Estimated by a model fitted to DFT

compound; functional; remark; interface separation energy [J m-2]
orthorhombic ZrSi (010)/M'-GdTaO₄ (001) junction; estimated r²SCAN+rVV10; this method failed a lab check: work of separation; 1.37